Output of a DFT surrogate for possibly hypothetical materials (not calculations):

compound & space group & functional & colour CIELAB (L*) \\
\hline
V$_{2}$NiAu & #15 & ML-r²SCAN & 80.8 \\
MgAg$_{6}$Si$_{2}$ & #166 & ML-r²SCAN & 82.7 \\
Ru$_{2}$PtAs & #119 & ML-r²SCAN & 83.4 \\
Sr$_{2}$Zn$_{3}$RhY$_{4}$ & #115 & ML-r²SCAN & 76.9 \\
Hf$_{4}$IGe$_{3}$ & #25 & ML-r²SCAN & 73.5 \\
Zr$_{8}$Rh$_{2}$C & #12 & ML-r²SCAN & 78.6 \\
CoAgSc & #25 & ML-r²SCAN & 79.3 \\
IrAl$_{3}$Cu$_{12}$ & #123 & ML-r²SCAN & 84.1 \\